Estimates from a network trained on simulations for possibly hypothetical materials (not first-principles results)

1. TiMo4Co3(01-15) slab in R-3m: ML-RPBE H adsorption energy (RPBE) -0.72 eV
2. GeO2 in P42/mnm, Cr on Ge's site: ML-DD-RSH-CAM (remark: further charges may be stable) (-/0) CTL above the VBM 2.39 eV
3. amorphous Ta2O5-TeO2 (36.1 mol% Ta2O5, balance TeO2): ML-r2SCAN with HSE06's shift (remark: a learned potential made the glass; this method failed a lab check) estimated Tauc gap 3.97 eV
4. Ni(001) bonded to Ca-ended CaZrO3(010) (orthorhombic perovskite structure): ML-r2SCAN+rVV10 with HSE06 band edges n-SBH 2.06 eV
5. ZrH on ZnSe(110): ML-DFT-r2SCAN interface energy -0.47 J/m²
6. Fe2Ni3Au in P4/mmm: ML-DFT-r2SCAN estimated band gap E_g 0.00 eV
7. In2GeTe in I41/amd, neutral missing Te atom, Te-rich: ML-r2SCAN+rVV10 ΔE_f 2.10 eV
8. Li2CdSiPo4 in Pmn21, Sb at the Si position, in the growth that favours it most: ML-r2SCAN with HSE06 band edges (remark: further charges may be stable) formation energy with the Fermi level at midgap 0.90 eV
9. single-layer PdSe2 supported on Ti3C2Cl2: ML-r2SCAN+rVV10 with HSE06 band edges (remark: this method failed a lab check) n-SBH 0.92 eV
10. Ca2RhGe2 in C2/m: ML-DFT-r2SCAN ΔH_f -0.79 eV atom⁻¹
11. YRhSi in P21/c: ML-DFT-r2SCAN estimated band gap E_g 0.00 eV
12. Bi2Te2S in R3m: ML-DD-r2SCANH with spin-orbit coupling estimated band gap E_g 0.53 eV
13. amorphous Si0.79Y0.09Al0.08Mg0.04OxNy (N/(N+O) = 0.4): ML-DFT-r2SCAN (remark: a learned potential made the glass) static dielectric constant ε_0 7.6
14. ruthenium (Ru) in P63/mmc, dilute Y impurity: ML-DFT-r2SCAN solution enthalpy referenced to the pure solute element 1.63 eV
15. β-Al0.5Ga1.5O3/β-Al1.25In0.25Ga0.5O3 on β-In0.25Ga1.75O3(001): an ML model of a dielectric-dependent hybrid with spin–orbit coupling (remark: this method failed a lab check) CBO (β-Al1.25In0.25Ga0.5O3 − β-Al0.5Ga1.5O3) 0.30 eV
16. BaZnRhAs2 in I-4m2: ML-DFT-r2SCAN G-modulus 23.3 GPa
17. CsKP4I2O16 in C2/m: ML-DFT-r2SCAN G-modulus 16.9 GPa
18. monoclinic Pt6Si5(001)/cubic RbCl(100): ML-r2SCAN+rVV10 with HSE06 band edges (remark: this method failed a lab check) n-SBH 2.60 eV
19. Li4CaBi2 in R-3m, Bi antisite on the Ca site: ML-r2SCAN with HSE06 band edges (remark: further charges may be stable) (0/+) CTL above the VBM 0.27 eV
20. MgZnSi2As4 in I-4, Na at the Zn position: an ML model of the study of a defect (r2SCAN, against HSE06's band edges, with one trapped carrier's self-interaction removed) (remark: further charges may be stable) formation energy of the defect with the Fermi level at mid-gap, under growth conditions that favour it 0.91 eV
21. Mg2Rh2Zn in P4/mbm: ML-DFT-r2SCAN ΔH_f -0.40 eV atom⁻¹
22. amorphous Ti58Al31Hf11 oxide: ML-r2SCAN with HSE06's shift (remark: a learned potential made the glass; this method failed a lab check) estimated Tauc gap 4.15 eV
23. AlIn2Ga6N9 in P42/m: ML-TASK estimated band gap E_g 2.33 eV
24. LaMg14Al8FeGe2 in P2: ML-DFT-r2SCAN bulk elastic modulus 58 GPa